Machine-learning estimates for known or invented materials:

ML-r²SCAN with HSE06 band edges run on Pd5In3/α-Ga2O3 (0001) stack (remark: this method failed a lab check) finished: Schottky barrier to the conduction band = 1.63 eV
ML-r²SCAN with HSE06 band edges run on ErPt3/AlSb (001) stack (remark: this method failed a lab check; 4f levels left out) finished: Schottky barrier to the conduction band = 0.97 eV
ML-r²SCAN with HSE06 band edges run on ZrNi2Si2 on O-terminated diamond(001) (remark: this method failed a lab check) finished: Schottky barrier to the conduction band = 3.11 eV
ML-r²SCAN with HSE06 band edges run on Pt3Si/GaAs (100) stack (remark: this method failed a lab check) finished: Schottky barrier to the conduction band = 0.73 eV
ML-r²SCAN with HSE06 band edges run on Zr2Ga/GaN (10-10) stack (remark: this method failed a lab check) finished: Schottky barrier to the conduction band = 0.73 eV
ML-r²SCAN with HSE06 band edges run on ScSb/AlN (0001) stack (remark: this method failed a lab check) finished: Schottky barrier to the conduction band = 2.41 eV
ML-r²SCAN with HSE06 band edges run on Rh2Si/GaN (0001) stack (remark: this method failed a lab check) finished: Schottky barrier to the conduction band = 1.22 eV
ML-r²SCAN with HSE06 band edges run on ZrTe3 on In2AsP(110) (remark: this method failed a lab check) finished: Schottky barrier to the conduction band = 0.03 eV
ML-r²SCAN with HSE06 band edges run on Zr2Pd on AlGaSb2(001) (remark: this method failed a lab check) finished: Schottky barrier to the conduction band = 0.40 eV
ML-r²SCAN with HSE06 band edges run on NbRh3 on InGaAs2(001) (remark: this method failed a lab check) finished: Schottky barrier to the conduction band = 0.02 eV
ML-r²SCAN with HSE06 band edges run on Mo2N/4H-SiC (0001) stack (remark: this method failed a lab check) finished: Schottky barrier to the conduction band = 1.46 eV
ML-r²SCAN with HSE06 band edges run on CoSn2 on Si(110), with segregated F (remark: this method failed a lab check) finished: Schottky barrier to the conduction band = 0.55 eV
ML-r²SCAN with HSE06 band edges run on ScGa/4H-SiC (000-1) stack (remark: this method failed a lab check) finished: Schottky barrier to the conduction band = 1.27 eV
ML-r²SCAN with HSE06 band edges run on HfZn2/AlGaN2 (0001) stack (remark: this method failed a lab check) finished: Schottky barrier to the conduction band = 0.87 eV
ML-r²SCAN with HSE06 band edges run on Zr2Ni/Ge (100) stack (remark: this method failed a lab check) finished: Schottky barrier to the conduction band = 0.45 eV
ML-r²SCAN with HSE06 band edges run on MnCoSi on β-Ga2O3(010) (remark: this method failed a lab check) finished: Schottky barrier to the conduction band = 0.60 eV
ML-r²SCAN with HSE06 band edges run on BeCu/AlAs (110) stack (remark: this method failed a lab check) finished: Schottky barrier to the conduction band = 0.81 eV
ML-r²SCAN with HSE06 band edges run on HfPt3/InAlP2 (001) stack (remark: this method failed a lab check) finished: Schottky barrier to the conduction band = 1.11 eV
ML-r²SCAN with HSE06 band edges run on ScP/c-BN (110) stack (remark: this method failed a lab check) finished: Schottky barrier to the conduction band = 3.02 eV
ML-r²SCAN with HSE06 band edges run on V3Sb/4H-SiC (0001) stack (remark: this method failed a lab check) finished: Schottky barrier to the conduction band = 0.94 eV
ML-r²SCAN with HSE06 band edges run on VZn3 on ZnO(000-1) (remark: this method failed a lab check) finished: Schottky barrier to the conduction band = 0.17 eV
ML-r²SCAN with HSE06 band edges run on TaPd3/diamond (111) stack (remark: this method failed a lab check) finished: Schottky barrier to the conduction band = 4.18 eV
ML-r²SCAN with HSE06 band edges run on ZrRu/Cd2SeTe (001) stack (remark: this method failed a lab check) finished: Schottky barrier to the conduction band = -0.05 eV
ML-r²SCAN with HSE06 band edges run on Ru2Si on ZnO(0001) (remark: this method failed a lab check) finished: Schottky barrier to the conduction band = -0.52 eV
ML-r²SCAN with HSE06 band edges run on Y3Au2 on Si(001), with segregated Li (remark: this method failed a lab check) finished: Schottky barrier to the conduction band = 0.17 eV
ML-r²SCAN with HSE06 band edges run on LaNi5 on ZnO(0001) (remark: this method failed a lab check) finished: Schottky barrier to the conduction band = -0.56 eV
ML-r²SCAN with HSE06 band edges run on TaPt3/H-terminated diamond (110) stack (remark: this method failed a lab check) finished: Schottky barrier to the conduction band = 4.91 eV
ML-r²SCAN with HSE06 band edges run on BaGe/3C-SiC (100) stack (remark: this method failed a lab check) finished: Schottky barrier to the conduction band = 0.45 eV
ML-r²SCAN with HSE06 band edges run on PdAs2/BP (001) stack (remark: this method failed a lab check) finished: Schottky barrier to the conduction band = 1.17 eV
ML-r²SCAN with HSE06 band edges run on LaRh3 on O-terminated diamond(001) (remark: this method failed a lab check) finished: Schottky barrier to the conduction band = 3.81 eV
ML-r²SCAN with HSE06 band edges run on YPt2/AlN (000-1) stack (remark: this method failed a lab check) finished: Schottky barrier to the conduction band = 1.87 eV
ML-r²SCAN with HSE06 band edges run on TiTe/Si (111) stack, with Ge segregation (remark: this method failed a lab check) finished: Schottky barrier to the conduction band = 0.31 eV